These calculated values have been blurred a little, so none is exact.

Density functional theory with approximate hybrid DFT (HSE06) puts the binding energy (positive if they attract) (between neutral defects) for the O–vacancy pair in cubic diamond (C) at about 5.3 eV.
As for Ge replacing Al adjacent to Mg replacing Al in α-Al2O3, the binding energy (positive if they attract) (Ge_Al(+1) + Mg_Al(-1) → Ge_Al–Mg_Al(0)) with approximate PBE0 comes out at about 0.7 eV.
In this work, the migration barrier (within the (0 0 1) plane) for diffusion of interstitial W in molybdenum sulfide MoS2 (P63/mmc, bulk 2H, q=0, unpaired electrons: 2) (remark: r2SCAN's barrier changed by +0.12 eV from the smaller supercell to the larger, so it may not be converged in the cell's size; In r2SCAN a form with the displaced host atom further from the guest, or the host further rearranged, lies up to 0.1 eV below the lowest compact form) at the approximate DFT (r2SCAN) level is about 1.1 eV.
The approximate r2SCAN+rVV10 with HSE06 band edges prediction for the hole barrier from the lower sheet into the upper of PbO on PbI2 (remark: this method failed a lab check: barrier for holes) is -1.72 eV.
The approximate HSE06 + spin-orbit coupling number for the hole barrier from the first layer into the second of AlAs/Al0.875Ga0.125As on GaAs(001) is 0.0 eV.
